formula  symmetry  theory  estimated energy gap [eV]
monoclinic Rb$_3$Ta$_6$SBr$_{17}$  C2/c  ML-r2SCAN+rVV10  0.99
trigonal Mn$_2$Cd$_2$Mo$_{62}$Pd$_5$  P-3m1  ML-r2SCAN meta-GGA  0.00